Cs2 O3 S2 (#14) / ML-HSE06 hybrid DFT / clamped-ion dielectric permittivity ε(∞) 2.62
F6 Fe1 K2 Li1 (#225) / ML-r2SCAN+U and HSE06 / clamped-ion dielectric permittivity ε(∞) 2.18
P1 S4 Y1 (#14) / ML-HSE06 hybrid DFT / clamped-ion dielectric permittivity ε(∞) 4.78
F9 Mo2 Rb3 (#194) / ML-HSE06 hybrid DFT / clamped-ion dielectric permittivity ε(∞) 2.22
Bi1 O2 Rb1 (#15) / ML-HSE06 hybrid DFT / clamped-ion dielectric permittivity ε(∞) 3.59
Mg4NiMn3O8 (R-3m) / ML-r2SCANh / clamped-ion dielectric permittivity ε(∞) 3.82
Bi1 O4 V1 (#14) / ML-r2SCAN meta-GGA / electronic dielectric permittivity ε_el (r2SCAN meta-GGA) 5.29
Li2 O4 W1 (#148) / ML-HSE06 hybrid DFT / clamped-ion dielectric permittivity ε(∞) 2.58
Ga1 Na1 Se4 Si1 (#82) / ML-r2SCAN meta-GGA / electronic dielectric permittivity ε_el (r2SCAN meta-GGA) 5.15
Au1 O4 V1 (#13) / ML-r2SCAN meta-GGA / electronic dielectric permittivity ε_el (r2SCAN meta-GGA) 6.63
C19H16N2O2 (#2) / ML-r2SCAN and r2SCAN+rVV10 / clamped-ion dielectric permittivity ε(∞) 3.14
Mg7ZnCdSi9As18 (Cm) / ML-HSE06 hybrid DFT / clamped-ion dielectric permittivity ε(∞) 9.0